Estimates for ideal, clean interfaces

ML-r2SCAN+rVV10 run on CoGe (001) on top of HfSiS (001) finished: interface separation energy = 1.62 J/m2
ML-r2SCAN+rVV10 run on P-3m1 NiTe2(0001) on I4/mmm Mn2Au(103) finished: interface separation energy = 1.46 J/m2
ML-r2SCAN+rVV10 run on Gd2BiO2 (001) on top of K2O (111) (remark: this method failed a lab check: work of separation) finished: interface separation energy = 2.01 J/m2
ML-r2SCAN+rVV10 run on P6/mmm BaAg5(0001) on Pm-3m RuAl(111) finished: interface separation energy = 2.53 J/m2
ML-r2SCAN+rVV10 run on baddeleyite-type HfO2 (001)–Al (111) interface (remark: this method failed a lab check: a work of adhesion's change between two substrates) finished: work of interfacial separation per unit area = 1.28 J/m2
ML-r2SCAN+rVV10 run on HoTe (100) on top of TbMg (100) finished: interface separation energy = 1.59 J/m2
ML-r2SCAN+rVV10 run on AuZn (110) on top of Cs (110) finished: interface separation energy = 0.96 J/m2
ML-r2SCAN+rVV10 run on MoSi2 (110) on top of RuO2 (100) finished: interface separation energy = 2.88 J/m2
ML-r2SCAN+rVV10 run on monoclinic MoO2 (10-1) on top of NbGe2 (0001) finished: interface separation energy = 1.64 J/m2
ML-r2SCAN+rVV10 run on CoSn (10-10) on top of YGe3 (010) finished: interface separation energy = 2.91 J/m2
ML-r2SCAN+rVV10 run on CdCN2 (01-12) on top of Ag2O3 (010) finished: interface separation energy = 1.67 J/m2
ML-r2SCAN+rVV10 run on ErMg (100) on top of VRh3 (100) finished: interface separation energy = 4.33 J/m2
ML-r2SCAN+rVV10 run on Im-3m Mo(100) on P21/m ZrSe3(101) (remark: this method failed a lab check: work of separation) finished: interface separation energy = 2.9 J/m2
ML-r2SCAN+rVV10 run on Ti-terminated Ti2AlC (0001)–Au (111) interface (remark: this method has passed no lab check, and failed one on pairs that react) finished: work of interfacial separation per unit area = 4.29 J/m2
ML-r2SCAN+rVV10 run on Fm-3m RbCl(100) on Immm LiC(011) finished: interface separation energy = 0.31 J/m2
ML-r2SCAN+rVV10 run on Mo2B (101)–Fe (110) interface (remark: this method has passed no lab check, and failed one on pairs that react) finished: work of interfacial separation per unit area = 4.69 J/m2
ML-r2SCAN+rVV10 run on cubic CuI (110) on top of SrBiO3 (10-1) finished: interface separation energy = 0.67 J/m2
ML-r2SCAN+rVV10 run on P63/mmc MnSb(10-10) on Pm-3m Ni3Si(100) finished: interface separation energy = 2.89 J/m2
ML-r2SCAN+rVV10 run on TaS2 (0001) on top of Co2AlSi2 (0001) finished: interface separation energy = 0.99 J/m2
ML-r2SCAN+rVV10 run on KBr (100) on top of CaF2 (110) finished: interface separation energy = 0.29 J/m2
ML-r2SCAN+rVV10 run on Ni3N (10-11) on top of MoP (10-11) finished: interface separation energy = 4.94 J/m2
ML-r2SCAN+rVV10 run on IrO2 (100) on top of Ni3Si (100) finished: interface separation energy = 3.25 J/m2
ML-r2SCAN+rVV10 run on Ti2InN (0001) on top of ThN (100) finished: interface separation energy = 2.39 J/m2
ML-r2SCAN+rVV10 run on Zr (0001) on top of Fe3Si (100) finished: interface separation energy = 4.06 J/m2